Within ML-HSE, C$_{4}$K$_{6}$N$_{2}$O$_{4}$Zr in P$\bar{1}$ is found to have a predicted band gap of 4.15 eV.
Within ML-HSE, Na3Ge2NpS6 in C2/m is found to have a predicted band gap of 1.04 eV.
Within an ML model of an optimally tuned hybrid with spin-orbit coupling, Bi$_{3}$ClTe$_{4}$ in Cmc2$_{1}$ is found to have a predicted band gap of 0.62 eV.
Within ML-HSE06 with spin-orbit coupling, BeHg$_{3}$S$_{4}$Te$_{6}$ in P1 is found to have a predicted band gap of 0.82 eV.
Within ML-HSE, BiRbSe$_{2}$ in P6$_{3}$/mmc is found to have a predicted band gap of 1.73 eV.
Br$_{2}$GeO in Imm2 was studied in ML-HSE06+D3, where its predicted band gap equals 4.08 eV.
Within ML-HSE, IO$_{6}$RbSr$_{2}$ in R3 is found to have a predicted band gap of 4.36 eV.
Within ML-GW (G₀W₀@r2SCAN), F$_{5}$Nb$_{2}$O in P1 is found to have a predicted band gap of 1.39 eV.
AgCl$_{3}$Na$_{2}$S$_{12}$Zn$_{12}$ in P2$_{1}$/c was studied in ML-HSE, where its predicted band gap equals 2.93 eV.
BeF$_{3}$HSr in Pnma was studied in ML-HSE, where its predicted band gap equals 7.75 eV.
Within ML-HSE, O$_{10}$Sc$_{2}$Se$_{3}$ in C2/c is found to have a predicted band gap of 5.75 eV.
Si2LaO4 in P21/c was studied in ML-HSE, where its predicted band gap equals 3.66 eV.
Within ML-HSE, Cs$_{2}$H$_{6}$NaY in Fm$\bar{3}$m is found to have a predicted band gap of 3.88 eV.
Within ML-HSE, Cu$_{2}$N$_{8}$P$_{6}$Si$_{9}$Ti in C2/c is found to have a predicted band gap of 1.06 eV.
Ag$_{2}$Ca$_{2}$Ge$_{2}$SrY in P3m1 was studied in ML-HSE, where its predicted band gap equals 0.00 eV.
BeCu2SiBa4 in I-4 was studied in ML-HSE, where its predicted band gap equals 0.00 eV.
AuO$_{4}$V in C2/c was studied in ML-GW (G₀W₀@r2SCAN), where its predicted band gap equals 3.36 eV.
ordered RuAs$_{0.5}$P$_{0.5}$ in P$\bar{6}$m2 was studied in ML-HSE, where its predicted band gap equals 0.00 eV.
Cr2Cu2Ag4AsO13 in P-1 was studied in ML-HSE, where its predicted band gap equals 0.79 eV.
Within ML-HSE, B$_{2}$Li$_{4}$N$_{4}$Ra in C2/c is found to have a predicted band gap of 3.94 eV.
Within ML-HSE06 with spin-orbit coupling, AgNaRbSb in P2$_{1}$/m is found to have a predicted band gap of 1.27 eV.
Within ML-HSE, GaO$_{6}$S$_{2}$Sb$_{3}$Sc$_{2}$ in P2$_{1}$ is found to have a predicted band gap of 1.45 eV.
Within ML-HSE, RuSe$_{4}$Zn in P2$_{1}$/c is found to have a predicted band gap of 1.11 eV.
Hg$_{3}$(BO$_{3}$)(CO$_{3}$)(OH) in P1 was studied in ML-HSE, where its predicted band gap equals 2.82 eV.
AgAs$_{4}$K$_{7}$O$_{16}$Rb$_{4}$ in Cmcm was studied in ML-HSE, where its predicted band gap equals 4.29 eV.
Within ML-HSE, Ag$_{2}$As$_{2}$K$_{3}$Rb in Pm is found to have a predicted band gap of 1.73 eV.
Within ML-DD-r2SCANH with spin-orbit coupling, Na6LiV3O11 in P1 is found to have a predicted band gap of 7.35 eV.
Within ML-HSE, Ca$_{26}$HgO$_{54}$ in I4/mmm is found to have a predicted band gap of 3.70 eV.
Within ML-HSE, KCa2PuO6 in P21/c is found to have a predicted band gap of 3.44 eV.
CdRbSbSnTe in P4$_{2}$ was studied in ML-HSE, where its predicted band gap equals 1.09 eV.
BaF$_{5}$Sc in C2/c was studied in ML-HSE, where its predicted band gap equals 8.86 eV.
CuGa2SnN2O4F12 in C2/c was studied in ML-HSE, where its predicted band gap equals 4.24 eV.